Properties predicted by machine learning for real and hypothetical materials (not first-principles results):

Within ML-DFT (r2SCAN), Fe6O7 (P1) (at 300 K) is found to have an isotopically pure lattice thermal conductivity of 4 W/(m K).
PdGe on 4H-SiC(0001) was studied in ML-DFT (r2SCAN), where its interface energy equals 1.6 J/m².
Within ML-r²SCAN+rVV10 with HSE06 band edges, the Co (0001)–Hf-ended SrHfO3 (101) (orthorhombic perovskite structure) interface is found to have an electron barrier of 2.7 eV.
tetragonal Li2BeSi5Te5Se7 (I-4) was studied in ML-r²SCAN+rVV10, where its bulk modulus equals 24 GPa.
The neutral point defect v(Zn) in tetragonal Sr3Tm4Zn4Cu3 (P4/mmm) (Zn-rich) was studied in ML-DFT (r2SCAN), where its formation energy equals 1.0 eV.
Within ML-DFT (r2SCAN), Pd6Au2Zn (C2/m) is found to have an estimated band gap of 0.0 eV.
cubic TiAl31P32 (P-43m) was studied in ML-r²SCAN+rVV10, where its estimated band gap equals 0.5 eV.
Within ML-r²SCAN+U, CaFe2(GeO3)4 (P-1) is found to have a bulk modulus of 99 GPa.
Within ML-DFT (r2SCAN), rhombohedral Zn3PdMo4O12 (R3) is found to have a formation energy of -1.8 eV/atom.
the β-Ga1.75In0.25O3–β-AlGaO3 heterointerface on a (010) β-Al0.75Ga1.25O3 substrate was studied in an ML model of a dielectric-dependent hybrid + spin-orbit coupling (remark: this method failed a lab check), where its electron barrier from the first layer into the second equals 1.4 eV.
a cubic ScNi4Ga(100) slab (F-43m) was studied in ML-RPBE, where its adsorption energy of OH by RPBE equals -1.2 eV.
SN2 (Pmc21) was studied in ML-G0W0 with spin-orbit coupling, where its estimated band gap equals 6.4 eV.
Within ML-DFT (r2SCAN), cubic Ta6GeBi (F4_132) is found to have a shear modulus of 64 GPa.
Within ML-r²SCAN on a learned potential's paths, Cr vacancy migration in hexagonal Cr4GeC2As (P-6m2) (path: the easiest) is found to have a migration barrier of 2.1 eV.
Within ML-DFT (r2SCAN), rhombohedral Hf4TaC5 (R-3m) is found to have a shear modulus of 211 GPa.
Within ML-r²SCAN+rVV10 with HSE06 band edges, the Cr (110)–ThO2 (111) (fluorite structure) interface is found to have an electron barrier of 1.7 eV.